Neural-network predictions for known or invented materials (not first-principles results)

* Ga3Os on amorphous Al2O3: ML-DFT-r2SCAN (remark: a learned potential made the glass) work per unit area to separate the interface without relaxation 0.83 J/m2
* crystalline WZrC2 electrode on a-Al2O3: ML-DFT-r2SCAN (remark: a learned potential made the glass) work per unit area to separate the interface without relaxation 1.44 J/m2
* MgRu on amorphous Al2O3: ML-DFT-r2SCAN (remark: a learned potential made the glass) work per unit area to separate the interface without relaxation 1.74 J/m2
* crystalline TaPd electrode on a-Al2O3, with 2 interfacial O atoms per nm²: ML-DFT-r2SCAN (remark: a learned potential made the glass) work per unit area to separate the interface without relaxation 2.57 J/m2
* Re3Pb electrode on a-HfO2, with 7 interfacial O atoms per nm²: ML-DFT-r2SCAN (remark: a learned potential made the glass) work per unit area to separate the interface without relaxation 1.82 J/m2
* crystalline Ta3HfN4 electrode on a-Al2O3: ML-DFT-r2SCAN (remark: a learned potential made the glass) work per unit area to separate the interface without relaxation 1.04 J/m2
* PtCd on amorphous HfO2: ML-DFT-r2SCAN (remark: a learned potential made the glass) work per unit area to separate the interface without relaxation 1.10 J/m2
* crystalline WZn on amorphous HfSiO4: ML-DFT-r2SCAN (remark: a learned potential made the glass) work per unit area to separate the interface without relaxation 1.49 J/m2